Neural-network predictions for real and hypothetical materials (not calculations).

formula & functional & ΔG$_{seg}$ at grain boundaries [eV] \\
\hline
Sn-doped Al at 550 K & ML-DFT-r2SCAN & -0.67 \\
Cl-doped Ag at 700 K & ML-DFT-r2SCAN & -0.48 \\
Pb in Ru at 600 K & ML-DFT-r2SCAN & -1.01 \\
Fe-doped Ag at 400 K & ML-DFT-r2SCAN & -0.09 \\
H-doped Cu at 900 K & ML-DFT-r2SCAN & -0.19 \\
Hg-doped W at 800 K & ML-DFT-r2SCAN & -1.73 \\
La-doped Ta at 450 K & ML-DFT-r2SCAN & -1.36 \\
Tc in Cu at 750 K & ML-DFT-r2SCAN & -0.29 \\
Au-doped Ni at 750 K & ML-DFT-r2SCAN & -0.60 \\
V-doped Rh at 400 K & ML-DFT-r2SCAN & -0.14 \\
Mn-doped Cu at 500 K & ML-DFT-r2SCAN & -0.24 \\
Sn-doped Al at 500 K & ML-DFT-r2SCAN & -0.67 \\
Na-doped Ta at 700 K & ML-DFT-r2SCAN & -1.01 \\
Ta in Ru at 600 K & ML-DFT-r2SCAN & -0.26 \\
N-doped Co at 650 K & ML-DFT-r2SCAN & -0.62 \\
F-doped Ti at 600 K & ML-DFT-r2SCAN & -0.17 \\
Sn-doped Au at 700 K & ML-DFT-r2SCAN & -0.32 \\
Cl-doped Al at 600 K & ML-DFT-r2SCAN & -1.41 \\
Tl-doped Au at 600 K & ML-DFT-r2SCAN & -0.38 \\
F-doped Cu at 400 K & ML-DFT-r2SCAN & -1.01 \\
Tl-doped Al at 550 K & ML-DFT-r2SCAN & -0.76 \\
Bi-doped Cu at 400 K & ML-DFT-r2SCAN & -1.05 \\
O-doped Pt at 850 K & ML-DFT-r2SCAN & -0.46 \\
Ta in Au at 900 K & ML-DFT-r2SCAN & -0.15 \\
Ti-doped Ru at 500 K & ML-DFT-r2SCAN & -0.28 \\
Ca-doped Ir at 500 K & ML-DFT-r2SCAN & -1.52 \\
Li-doped Co at 850 K & ML-DFT-r2SCAN & -0.23 \\
Pb-doped Ru at 450 K & ML-DFT-r2SCAN & -1.03 \\
Au-doped Pt at 900 K & ML-DFT-r2SCAN & -0.14 \\
K-doped Rh at 450 K & ML-DFT-r2SCAN & -1.76 \\
In-doped Ru at 650 K & ML-DFT-r2SCAN & -0.73 \\
Mg in W at 800 K & ML-DFT-r2SCAN & -0.74 \\